| Compound | Theory | Remark | Static dielectric constant |
|---|---|---|---|
| amorphous LaSiON (19.4 at.% La, 18.7 at.% Si, 52.6 at.% O and 9.3 at.% N) | ML-r²SCAN | a learned potential made the glass | 15.9 |